# Output of a DFT surrogate

[ML-r2SCAN] Sc2O3-doped SiO2 glass (18.3 mol% Sc2O3) (remark: a learned potential made the glass): formation energy = -3.12 eV atom⁻¹
[ML-r2SCAN+rVV10] HfO2-doped BaO glass (12 mol% HfO2) (remark: a learned potential made the glass): formation energy = -2.99 eV atom⁻¹
[ML-r2SCAN] Nb2O5-doped Al2O3 glass (8 mol% Nb2O5) (remark: a learned potential made the glass): static relative permittivity = 9.7
[ML-r2SCAN+rVV10 with HSE06 band edges] BaSb2F12 [P-1], Te on F's site (remark: further charges may be stable): (0/+) CTL above the VBM = 4.12 eV
[ML-r2SCAN+rVV10 with HSE06 band edges] LaSeF(10-12)/SiC(110) [F-43m] heterointerface: Ev(LaSeF) - Ev(SiC) = -0.33 eV
[ML-HSE06] B3Ba3F23Gd2Na2 [#2]: ε_inf = 2.15
[ML-r2SCAN+rVV10] As2BaMg2(01-11) [#164], from the bulk band edges: ionization energy = 3.80 eV
[ML-r2SCAN] CsN8O4Zr10 [#10] (remark: without LO-TO splitting): highest Γ-point phonon frequency = 644 cm⁻¹
[ML-r2SCAN] La3ScO6 [R-3], neutral O vacancy, O-rich: energy of formation = 6.75 eV
[ML-r2SCAN+rVV10] Cr3KS5 [#12]: effective mass of electrons = 2.31 m_e
[ML-r2SCAN] Cr3GeMoSc [#71]: mean linear CTE at 300 K = 10.2 ppm/K
[ML-PBEsol] Ba3P4Ru2 [#62]: electrical resistivity at 300 K = 207 μΩ cm
[ML-r2SCAN] CoNb2NiPd2 [#121]: plasma frequency ωp = 3.17 eV
[ML-r2SCAN] CuMg2Rh3 [#65]: predicted energy gap = 0.00 eV
[ML-r2SCAN] Cd4NSc2 [#164]: bulk modulus B0 = 81 GPa
[ML-r2SCAN] MgO10S3 [#14]: effective mass of electrons = 0.67 m_e
[ML-r2SCAN+rVV10] C6H6AgNO2 [#14]: elastic shear modulus = 8.1 GPa
[ML-HSE06 + SOC] In0.4375Ga0.5625As0.9375Sb0.0625/In0.375Al0.625P0.25Sb0.75 on ZnTe(001) (remark: this method failed a lab check): Ev(In0.4375Ga0.5625As0.9375Sb0.0625) - Ev(In0.375Al0.625P0.25Sb0.75) = -0.07 eV
[ML-r2SCAN+rVV10] LiAgZrSe3 [P21/m]: elastic shear modulus = 18.4 GPa
[ML-r2SCAN+rVV10] C16H40CuN14 [#87]: predicted energy gap = 1.39 eV
[ML-r2SCAN] LaMoN3 [#8]: predicted energy gap = 1.33 eV
[ML-r2SCAN+rVV10] HfO2-ZrO2-Al2O3-TiO2 glass (28.9 mol% ZrO2, 11.1 mol% Al2O3 and 11.1 mol% TiO2, balance HfO2) (remark: a learned potential made the glass): formation energy = -3.58 eV atom⁻¹
[ML-r2SCAN with HSE06 band edges] AlLa3MnS7 [#173], Al_Mn center (remark: further charges may be stable): (−/0) CTL above the VBM = 2.49 eV
[ML-r2SCAN+rVV10] Br3Mg [#148]: bulk modulus B0 = 17.2 GPa
[ML-r2SCAN] Pt(K) alloy at 750 K: grain boundary segregation free energy = -1.26 eV
[ML-r2SCAN] ZnS(110) covered by NiAs: interfacial energy σ = 1.14 J m-2
[ML-r2SCAN, quasi-harmonic to first order] HfZrTe2Se4 [R3]: average linear CTE at 300 K (r2SCAN) = 13.0 ppm/K
[ML-r2SCAN with HSE06's shift] Se79As14Sb7 glass (remark: a learned potential made the glass; this method failed a lab check): predicted optical gap E_opt from Tauc extrapolation = 1.39 eV
[ML-r2SCAN] Rh4SbTe3 [#63]: predicted energy gap = 0.00 eV
[ML-r2SCAN+rVV10 with HSE06 band edges] CuAu(101)–LaAlO3(10−14) interface: electron Schottky barrier = 1.84 eV
[ML-r2SCAN+rVV10] CuInS2(110) covered by MgO2H2(0001) (remark: this method failed a lab check): work of separation = 0.23 J m-2
[ML-r2SCAN] In3O6Sc [#148]: effective mass of electrons = 0.30 m_e